Estimated by a model fitted to DFT

β-Ga2O3 (C2/m), Lu on Ga's site next to Sr on Ga's site; ML-HSE06 (remark: shallow levels aren't counted); acceptor ionization energy (1-/0) 0.95 eV
low quartz (SiO2), Ga(Si)-Li(Si) associate; estimated HSE06 (remark: shallow levels aren't counted); (2-/1-) double acceptor level above the valence band 3.36 eV
cubic Y2O3 (#206), Be(Y)-Ca(Y) associate; surrogate HSE06 (remark: shallow levels aren't counted); (2-/1-) double acceptor level above the valence band 1.59 eV
ZnO, Mg(Zn)-Cr(i) associate; estimated HSE06 (remark: shallow levels aren't counted); (2+/3+) triple donor level above the valence band 0.52 eV
h-BN (#194), Be(i)-Cr(i) associate; ML-estimated HSE06 (remark: shallow levels aren't counted); (0/1+) donor level above the valence band 4.24 eV
3C-SiC (F-43m), Mg on C's site next to Se on Si's site; ML-HSE06 (remark: shallow levels aren't counted); (1+/2+) double donor level above the valence band 0.49 eV
β-Si3N4, Na(Si)-V(Si) associate; surrogate HSE06 (remark: shallow levels aren't counted); (7-/6-) transition level above the valence band 4.3 eV
AlN, Be(i)-H(i) associate; surrogate HSE06 (remark: shallow levels aren't counted); (1+/3+) transition level above the valence band 1.67 eV